Values estimated by a neural network for materials that may not exist:

According to ML-r2SCAN+rVV10 with HSE06 band edges, a MgCl2(0001)/Ba2ZnN2(101) junction has a valence band discontinuity ΔEv (positive if higher in the film) of -6.12 eV.
At the ML-r2SCAN+rVV10 with HSE06 band edges level, a NaF(100)/trigonal SiO2(10-11) junction, fit 2 shows a valence band discontinuity ΔEv (positive if higher in the film) of 0.24 eV.
According to ML-r2SCAN+rVV10 with HSE06 band edges, a CdTe(110)/BaSiO3(001) junction has a valence band discontinuity ΔEv (positive if higher in the film) of 2.20 eV.
At the ML-r2SCAN+rVV10 with HSE06 band edges level, a Bi2O2S(021)/In4Sn3O12(001) junction shows a valence band discontinuity ΔEv (positive if higher in the film) of 1.95 eV.
According to ML-r2SCAN+rVV10 with HSE06 band edges, P-1 HfZrO4(101) [baddeleyite (-101)] on R-3m RbLaO2(0001) has a valence band discontinuity ΔEv (positive if higher in the film) of -4.39 eV.
According to ML-r2SCAN+rVV10 with HSE06 band edges, a GaS(0001)/CuAlS2(103) junction has a valence band discontinuity ΔEv (positive if higher in the film) of 0.08 eV.
At the ML-r2SCAN+rVV10 with HSE06 band edges level, a ZnSiN2(100)/SnSe(100) [Pnma] junction, fit 2 shows a valence band discontinuity ΔEv (positive if higher in the film) of -1.75 eV.
According to ML-r2SCAN+rVV10 with HSE06 band edges, an OsP2(101)/GaAs(110) junction has a valence band discontinuity ΔEv (positive if higher in the film) of -0.03 eV.
At the ML-r2SCAN+rVV10 with HSE06 band edges level, a Mg2V2O7(001)/rhombohedral Al2O3(11-23) junction, fit 2 shows a valence band discontinuity ΔEv (positive if higher in the film) of -0.74 eV.
At the ML-r2SCAN+rVV10 with HSE06 band edges level, Fm-3m BaSe(100) on Cmc21 K2S3(100), fit 2 shows a valence band discontinuity ΔEv (positive if higher in the film) of 0.28 eV.
According to ML-r2SCAN+rVV10 with HSE06 band edges, a Bi2O2S(021)/SnSe2(0001) junction has a valence band discontinuity ΔEv (positive if higher in the film) of 0.64 eV.
According to ML-r2SCAN+rVV10 with HSE06 band edges, a CoAl2O4(110)/cubic GaN(100) junction has a valence band discontinuity ΔEv (positive if higher in the film) of -0.11 eV.
At the ML-r2SCAN+rVV10 with HSE06 band edges level, R-3c NaNO3(0001) on Fd-3m ZnAl2O4(110) shows a valence band discontinuity ΔEv (positive if higher in the film) of -0.90 eV.
According to ML-r2SCAN+rVV10 with HSE06 band edges, an InSe(0001) [P-6m2]/MoSe2(0001) junction has a valence band discontinuity ΔEv (positive if higher in the film) of -0.27 eV.
At the ML-r2SCAN+rVV10 with HSE06 band edges level, a Si2N2O(100)/WSe2(0001) junction, fit 2 shows a valence band discontinuity ΔEv (positive if higher in the film) of -4.36 eV.
At the ML-r2SCAN+rVV10 with HSE06 band edges level, an AlN(10-10)/Si(100) junction shows a valence band discontinuity ΔEv (positive if higher in the film) of -2.84 eV.
According to ML-r2SCAN+rVV10 with HSE06 band edges, a HoN(100)/MoSe2(0001) junction (remark: 4f levels left out) has a valence band discontinuity ΔEv (positive if higher in the film) of 0.78 eV.
According to ML-r2SCAN+rVV10 with HSE06 band edges, a Th3N4(0001)/Dy2O3(110) junction (remark: 4f levels left out) has a valence band discontinuity ΔEv (positive if higher in the film) of 2.48 eV.
At the ML-r2SCAN+rVV10 with HSE06 band edges level, a LaAsTe(001)/Ge(111) junction shows a valence band discontinuity ΔEv (positive if higher in the film) of -0.30 eV.
At the ML-r2SCAN+rVV10 with HSE06 band edges level, Pmc21 AlInN2(100) [wurtzite (11-20)] on P63mc CdSe(11-20) shows a valence band discontinuity ΔEv (positive if higher in the film) of -0.47 eV.
According to ML-r2SCAN+rVV10 with HSE06 band edges, R-3m RbErS2(0001) on 4H SiC(10-10) (remark: 4f levels left out) has a valence band discontinuity ΔEv (positive if higher in the film) of 1.79 eV.
According to ML-r2SCAN+rVV10 with HSE06 band edges, a CaMg2Sb2(10-11)/SrZnO2(101) junction has a valence band discontinuity ΔEv (positive if higher in the film) of 2.94 eV.
According to ML-r2SCAN+rVV10 with HSE06 band edges, Amm2 SrNb6O16(010) on P212121 BaSiO3(001) has a valence band discontinuity ΔEv (positive if higher in the film) of 0.59 eV.
According to ML-r2SCAN+rVV10 with HSE06 band edges, F-43m NbRuSb(110) on I4/mmm Sr4As2O(001) has a valence band discontinuity ΔEv (positive if higher in the film) of 0.89 eV.